# ML estimates for known or invented materials

We ran ML-r²SCAN on LaRh2Al (space group Fm-3m) and found that its imaginary part of the dielectric constant due to interband transitions at 1 eV is 36.0.